This document contains no calculations or measurements, only machine-learned estimates of what each named method would give. Some random noise has been added.

Modelling a complex of indium at a substitutional site and interstitial niobium in diamond-cubic Ge with surrogate HSE06 hybrid DFT, one finds that the binding energy for neutral defects (positive means attraction) is 1.4 eV.
If you need the work of separation (relaxed separated slabs minus the joined interface, per unit area, with the impurity on its preferred side) for Sn(100) in contact with lithium niobate-structured LiTaO3(10-10) across an interface containing 7.8 chlorine atoms per square nanometre (remark: not checked against measurements), surrogate r2SCAN meta-GGA gives about 0.0 J/m^2.
Surrogate HSE06 hybrid DFT capture energy (drop in energy on adding one neutral interstitial to the neutral cluster) for an extra lithium atom between lattice sites held at the dopant-decorated vacancy Sn4V in Ge: 0.8 eV.
The binding energy E_b for neutral defects (positive if bound) for P on Si's site next to interstitial Cr in diamond cubic Si (Fd-3m), according to surrogate HSE06 hybrid DFT, is 0.7 eV.
The total binding energy (energy released on assembling the neutral cluster from isolated neutral defects) that surrogate HSE06 hybrid DFT assigns to a dopant-vacancy complex of composition ZnGa3V in diamond-cubic Ge (Fd-3m) is about 2.9 eV.
With the surrogate HSE06 hybrid DFT functional, the E_bind for neutral defects (energy released on pairing) for Mn_{i}–Zr_{i} in diamond-cubic Ge (Fd-3m) works out to 2.1 eV.
Next is the Cr_Si–Mn_i complex in Si, where surrogate HSE06 hybrid DFT puts the complex binding energy (neutral defects, > 0 is attractive) at about 1.9 eV.
At the surrogate HSE06 hybrid DFT level, the pair binding energy for neutral defects (positive = bound) for Ag on Si's site next to Ga on Si's site in zinc-blende SiGe (F-43m, an ordered alloy) is about 0.4 eV.
For the PdGe (MnP type)/Si(111) heterointerface hosting an extra platinum atom between lattice sites (remark: an idealized interface), the segregation energy (energy change on moving the dopant from inside the semiconductor to its most stable interface site) expected from surrogate r2SCAN meta-GGA is -1.5 eV.
Entry for the BaGe (relaxed from COD 2311050)/Si(111) interface with substitutional indium on the Si site (remark: an idealized interface): surrogate r2SCAN meta-GGA bulk-to-interface segregation energy = -1.10 eV.
Result for the Be_Si substitutional defect at the junction of VPt (relaxed from COD 1538690) and SiGe(110) (remark: an idealized interface), surrogate r2SCAN meta-GGA level, dopant segregation energy (positive if the dopant prefers the semiconductor interior to every interface site): -1.09 eV.
The table lists the surrogate r2SCAN+rVV10 relaxed work of separation (cost per unit area of detaching the film, with the impurity on the more favourable face) for the Ce(111)-on-TiSi2(111) (C54 type) interface carrying sulfur at 8.2 atoms per nm² (remark: this method has passed no lab check, and failed one on pairs that react) as 1.9 J/m^2.
The surrogate HSE06 hybrid DFT pair binding energy (positive if bound) for neutral pair from neutral constituents for cerium-site magnesium adjacent to a tungsten interstitial defect (Mg_Ce–Wᵢ) in fluorite ceric oxide is about 3.93 eV.
